Machine-learning estimates, not calculations

ML-predicted HSE06 predicts that a complex of Sb substituting for Zr and an interstitial N atom at nearest-neighbour separation in baddeleyite (ZrO2) (remark: shallow levels aren't counted) has a (0/-1) level measured from the valence band maximum of 3.29 eV.
estimated HSE06 predicts that the V_Ti-Ni_i pair in tetragonal SrTiO3 (I4/mcm) (remark: shallow levels aren't counted) has a thermodynamic +1/-2 level above the valence band of 1.12 eV.
ML-predicted HSE06 gives W on In's site next to interstitial Li in bixbyite In2O3 (remark: shallow levels aren't counted) a position of the +4/+3 level above the VBM of 2.3 eV.
ML-estimated HSE06 predicts that a complex of Cd in place of one Zn atom and P replacing an O atom in crystalline InGaZnO4, with Ga and Zn ordered in rows (remark: shallow levels aren't counted) has a +1/0 level, VBM-referenced of 1.95 eV.
ML-estimated HSE06 gives Cl on O's site next to Sn on Cu's site in Cu2O (Pn-3m) (remark: shallow levels aren't counted) a ε(+2/0) above the valence band maximum of 0.39 eV.
ML-HSE06 predicts that substitutional S on the P site and substitutional Mo on the Ga site side by side in cubic GaP (remark: shallow levels aren't counted) has a +1/0 charge-state transition energy above the VBM of 1.2 eV.
ML-estimated HSE06 gives Cd on Ga's site next to Na on Ga's site in β-Ga2O3 (remark: shallow levels aren't counted) a -1/-2 level relative to the VBM of 1.66 eV.
ML-HSE06 gives C occupying one Si site and the Zr_Si substitutional defect side by side in β-Si3N4 (remark: shallow levels aren't counted) a transition level for 0/-1 relative to the VBM of 3.55 eV.
ML-predicted HSE06 gives one Li atom in place of a host Al atom and the Ga_N substitutional defect on neighbouring sites in wurtzite AlN (remark: shallow levels aren't counted) a ε(+4/+3) above the valence band maximum of 0.7 eV.
ML-estimated HSE06 gives C on Sb's site next to a vacancy of Ga in zinc-blende GaSb (F-43m) (remark: shallow levels aren't counted) a location of ε(-1/-2) above the valence band edge of 0.14 eV.
estimated HSE06 predicts that substitutional B on the Ge sublattice paired with Cl in place of one Ge atom in germanium (remark: shallow levels aren't counted) has a ε(+1/0) referenced to the valence band edge of 0.49 eV.
ML-HSE06 predicts that the I_O substitutional defect and one Fe atom in an interstitial position side by side in alpha-Al2O3 (R-3c) (remark: shallow levels aren't counted) has a position of the +4/+3 level above the VBM of 1.14 eV.
ML-predicted HSE06 predicts that the nearest-neighbour configuration of In on the B sublattice and one O atom in place of a host N atom in bulk hexagonal BN (remark: shallow levels aren't counted) has a transition level above valence band (+1/0) of 3.28 eV.
estimated HSE06 predicts that a single Te atom replacing Si as a nearest neighbour of the Cu_i defect in c-Si (remark: shallow levels aren't counted) has a +2/+1 thermodynamic level (from VBM) of 0.32 eV.
ML-HSE06 gives a complex of a B atom occupying a Hf site and N in place of one O atom in monoclinic HfO2 (remark: shallow levels aren't counted) a position of the +3/+2 level above the VBM of 1.52 eV.
ML-predicted HSE06 gives Na on W's site next to interstitial Fe in 2H-WSe2 (P63/mmc) (remark: shallow levels aren't counted) a +1/0 ionization level above the VBM of 0.28 eV.
ML-HSE06 gives Re on Mo's site next to interstitial Be in 2H-MoS2 (P63/mmc) (remark: shallow levels aren't counted) a (+1/0) level measured from the valence band maximum of 1.26 eV.
ML-HSE06 gives a complex of a K_Ga substitution and S substituting for As in zinc-blende GaAs (F-43m) (remark: shallow levels aren't counted) a +1/0 charge-state transition energy above the VBM of 0.16 eV.
estimated HSE06 gives germanium in place of one magnesium atom paired with a F_i interstitial in rock-salt MgO (remark: shallow levels aren't counted) a E(+2/+1) − E_VBM of 0.17 eV.
ML-HSE06 predicts that a complex of interstitial Mn and the Sn-on-C substitution at nearest-neighbour separation in cubic diamond (C) (remark: shallow levels aren't counted) has a transition level above valence band (0/-1) of 4.87 eV.
ML-HSE06 predicts that Hf replacing a Zn atom paired with a F_i interstitial in sphalerite ZnTe (remark: shallow levels aren't counted) has an energy of the +1/-1 transition above the valence band top of 1.76 eV.
ML-estimated HSE06 predicts that the S_O-Ge_i complex in tetragonal GeO2 (remark: shallow levels aren't counted) has a transition level above valence band (+2/0) of 3.58 eV.
surrogate HSE06 hybrid DFT predicts that a defect pair of beryllium substituting for silicon and vanadium substituting for silicon in 4H-CSi (remark: shallow levels aren't counted) has a (1−/0) acceptor level above the valence band of 0.65 eV.
estimated HSE06 predicts that a single Na interstitial paired with an extra C atom between lattice sites at nearest-neighbour distance in quartz (SiO2) (P3221) (remark: shallow levels aren't counted) has a transition level above valence band (+1/0) of 4.11 eV.